Machine-learning estimates, not calculations

Crystal  Method  Remark  Result
film of V$_3$B$_2$(100) on Ga$_2$Te$_5$(121)  estimated r2SCAN+rVV10  this method failed a lab check: work of separation  work of separation per unit area 3.1 J/m2
film of WN(10$\bar{1}$2) on MoSe$_2$(0001)  estimated r2SCAN+rVV10  this method failed a lab check: work of separation  work of separation per unit area 1.3 J/m2
film of Al(110) on orthorhombic SrZrO$_3$(001)  estimated r2SCAN+rVV10  this method failed a lab check: work of separation  work of separation per unit area 1.7 J/m2
film of GaAs(100) on PrN(100)  estimated r2SCAN+rVV10  -  work of separation per unit area 1.1 J/m2
film of Cd(10$\bar{1}$0) on tetragonal MoO$_2$(100)  estimated r2SCAN+rVV10  -  work of separation per unit area 0.8 J/m2
film of GaAs(110) on AgBr(100)  estimated r2SCAN+rVV10  -  work of separation per unit area 0.4 J/m2
film of Ba$_3$SnO(110) on SrHg(110)  estimated r2SCAN+rVV10  -  work of separation per unit area 0.8 J/m2
film of NdPt$_2$(100) on TbHg(100)  estimated r2SCAN+rVV10  -  work of separation per unit area 3.8 J/m2
film of Mg(10$\bar{1}$0) on NiSi$_2$(110)  estimated r2SCAN+rVV10  -  work of separation per unit area 1.7 J/m2
film of Tc(0001) on KNdS$_2$(0001)  estimated r2SCAN+rVV10  this method failed a lab check: work of separation  work of separation per unit area 0.5 J/m2
P-3m1 Ta2C(0001) on P63mc ZnO(0001)B  estimated r2SCAN+rVV10  this method failed a lab check: work of separation  work of separation per unit area 4.1 J/m2
film of cubic BN(110) on MgF$_2$(100)  estimated r2SCAN+rVV10  -  work of separation per unit area 0.7 J/m2
film of PrOCl(001) on PbTe(100)  estimated r2SCAN+rVV10  -  work of separation per unit area 0.2 J/m2
film of HoTe(100) on MnO$_2$(100)  estimated r2SCAN+rVV10  this method failed a lab check: work of separation  work of separation per unit area 2.4 J/m2
Rh(111) on YB6(111) (calcium hexaboride structure)  estimated r2SCAN+rVV10  this method has passed no lab check, and failed one on pairs that react  interface separation energy 3.7 J/m2
CaCO$_3$(10$\bar{1}$4) covered by La(001)  estimated r2SCAN+rVV10  this method failed a lab check: a work of adhesion's change between two substrates  interface separation energy 0.6 J/m2
film of TiAl(110) on ZrRh$_3$(111)  estimated r2SCAN+rVV10  -  work of separation per unit area 4.4 J/m2
film of Cs(100) on LaOCl(001)  estimated r2SCAN+rVV10  this method failed a lab check: work of separation  work of separation per unit area 0.3 J/m2
film of SrAg$_5$(0001) on PdCoO$_2$(0001)  estimated r2SCAN+rVV10  -  work of separation per unit area 3.5 J/m2
film of cubic TaN(100) on Ba$_2$PdF$_6$(100)  estimated r2SCAN+rVV10  this method failed a lab check: work of separation  work of separation per unit area 1.6 J/m2
P63mc ZnO(0001)A on R-3m CdCl2(0001)  estimated r2SCAN+rVV10  -  work of separation per unit area 0.7 J/m2
film of SnO$_2$(100) on Ag$_2$O(110)  estimated r2SCAN+rVV10  -  work of separation per unit area 1.3 J/m2
Pbcn W2C(010) on Pm-3m YMg(111)  estimated r2SCAN+rVV10  -  work of separation per unit area 3.9 J/m2
film of PtP$_2$(110) on AgCl(110)  estimated r2SCAN+rVV10  -  work of separation per unit area 1.3 J/m2